crystal	symmetry	case	functional	remark	result
a-Hf0.9Lu0.1O1.95 on top of SiGe	-	-	ML-r²SCAN with hybrid band edges	a learned potential made the glass; this method failed a lab check	electron barrier height 2.09 eV
LaWO4I	Imm2, no. 44	neutral O vacancy defect (v_O), O-rich conditions	ML-r²SCAN+U	-	formation energy 5.41 eV
Ca4Cu3Ni	P4/mmm, no. 123	-	ML-r2SCAN	-	shear modulus 22.3 GPa
TlAl3(BO3)4	R32	(11-23) surface	ML-r²SCAN+rVV10	-	ionisation energy 7.07 eV
HfY2S2 (1 3 1) surface	Fddd, no. 70	-	ML-r2SCAN	-	workfunction 2.91 eV
La in Ag at 400 K	-	-	ML-r2SCAN	-	intergranular segregation free energy -1.00 eV
amorphous Sn62Ni22Zn16 oxide	-	-	ML-r²SCAN with HSE06's shift	a learned potential made the glass; this method failed a lab check	predicted Tauc gap 2.29 eV
TaAl3As2Te2	P-4m2, no. 115	-	ML-r2SCAN	-	shear modulus 21.8 GPa
MAX-phase Ti2AlN(0001)/cubic gallium arsenide (100) Schottky contact	-	-	ML-r²SCAN+rVV10 with HSE06 band edges	this method failed a lab check	n-SBH 0.89 eV
KTaO3/LaSc0.75Y0.25O3 on La0.5Y0.5Sc0.5Lu0.5O3(001)	-	-	an ML model of a dielectric-dependent hybrid + SOC	this method failed a lab check	conduction band offset of LaSc0.75Y0.25O3 with respect to KTaO3 2.70 eV
1L WSi2N4/scandium(10-10) interface	-	-	ML-r²SCAN+rVV10 with HSE06 band edges	this method failed a lab check	n-SBH 0.10 eV
a-Zr0.8Ba0.2O1.8 on top of silicon	-	-	ML-r²SCAN with hybrid band edges	a learned potential made the glass; this method failed a lab check	electron barrier height 1.39 eV
lanthanum oxysulfate (La2O2(SO4))	C2/c, no. 15	-	ML-r²SCAN+rVV10	-	E_f -3.04 eV atom⁻¹
Sr2V3O9	P21	-	ML-HSE06	-	high-frequency dielectric constant 3.63
YMg2GeN	P4/mmm, no. 123	-	ML-r²SCAN, quasi-harmonic to first order	-	r2SCAN-calculated average linear thermal expansivity at room temperature 12.1 ppm/K
bismuth(0001) deposited on delafossite-type copper aluminum oxide (01−12)	-	-	ML-r²SCAN+rVV10	this method failed a lab check	interfacial work of separation 0.45 J/m²
BaZr0.25Hf0.75O3/YInO3 on KTaO3(001)	-	-	an ML model of a dielectric-dependent hybrid + SOC	this method failed a lab check	conduction band offset of YInO3 with respect to BaZr0.25Hf0.75O3 -0.19 eV
PtAg4Au3	C2/m	-	ML-r2SCAN	-	E_f -0.06 eV atom⁻¹
magnesium metastannate (MgSnO3)	R-3, no. 148	Sn vacancy defect (v_Sn)	ML-HSE06	further charges may be stable	E(1+/0) - E_VBM 1.91 eV
Sr2MgTa2MoO11	P-31m, no. 162	-	ML-r2SCAN	-	E_f -3.00 eV atom⁻¹
Ge3SiO8	Cmmm, no. 65	Cl in an interstitial position (Cl_i)	an ML model of the study of a defect (r²SCAN, against HSE06's band edges)	further charges may be stable	E_f(defect) at EF = (EV + EC)/2 for the most favorable chemical potentials 8.67 eV
C7H3Br2N	C2/m, no. 12	neutral N vacancy defect (v_N), N-rich conditions	ML-r2SCAN	-	formation energy 2.20 eV
CsCrPuO6	Imma	-	ML-r2SCAN	-	shear modulus 61 GPa
Zr3Ru2Au	P4/mmm, no. 123	-	ML-r2SCAN	-	incompressibility 169 GPa
Mn3Tl2Ga4Ge3I12Br6	R-3, no. 148	-	ML-HSE06	-	predicted energy gap 2.56 eV
cobalt(0001) deposited on delafossite-type copper aluminum oxide (01−12)	-	-	ML-r²SCAN+rVV10	this method failed a lab check	interfacial work of separation 1.45 J/m²
Hf2Ga3 on an aluminum nitride (0001) substrate	-	-	ML-r2SCAN	-	γ_int 2.07 J/m²
VNi2Pt	P4/mmm, no. 123	-	ML-r2SCAN	-	shear modulus 107 GPa
W with Mn in solid solution (700 K)	-	-	ML-r2SCAN	-	intergranular segregation free energy -0.64 eV
cubic barium selenide (100)/cubic calcium oxide (100) interface	-	-	ML-r²SCAN+rVV10 with HSE06 band edges	-	valence band offset of BaSe with respect to CaO 0.84 eV
Ca6Y6N5	Pm-3m	(221) surface	ML-r2SCAN	-	surface energy 0.79 J/m²
monolayer MoTe2 on Nb(110)	-	-	ML-r²SCAN+rVV10	-	unrelaxed work of separation W_sep 1.54 J/m²